ML-r2SCAN meta-GGA gives Ba3Y2O5F2 (I4/mmm) an electronic permittivity of 3.4. ML-DFT (PBEsol) predicts that the (10-10) face of BaCdO2 (P3121, trigonal) has a surface energy of 0.8 J/m2.